A fitted model's guesses (not simulated directly):

When Zn<sub>19</sub>Ti<sub>19</sub>NbN<sub>40</sub> (Pmm2) is calculated with ML-r²SCAN, the ΔE<sub>f</sub> is -1.05 eV per atom. We ran ML-r²SCAN on Mg<sub>2</sub>CoZn<sub>3</sub> (R-3m) and found that its bare plasma frequency ω<sub>pl</sub> is 4.06 eV. When ordered Al<sub>1.5</sub>In<sub>0.5</sub>Si<sub>2</sub>Sn<sub>3</sub> (Cc) is calculated with ML-r²SCAN, the compression modulus is 59 GPa. When amorphous gallium-silicon-antimony-sulfur (5 at.% Ga, 36 at.% Si, 8 at.% Sb and 51 at.% S) is calculated with an ML model of a learned potential, the density ρ is 2.35 g/cm³.